According to ML-vdW-DF3-opt2, a (001)-oriented surface of orthorhombic CMnY [Cmcm] has a surface energy γ of 1.61 J m-2.
At the ML-DFT (r2SCAN) level, the (10-10) surface of CdZn3Ga6O13 [R3m] shows a surface energy γ of 1.26 J m-2.
According to ML-r2SCAN+rVV10, a (111)-oriented surface of monoclinic Al₂Mg₂Se₅ [C2] has a surface energy γ of 0.59 J m-2.
At the ML-DFT (r2SCAN) level, a (100)-oriented surface of orthorhombic C₂RuTh [Pna2₁] shows a surface energy γ of 1.62 J m-2.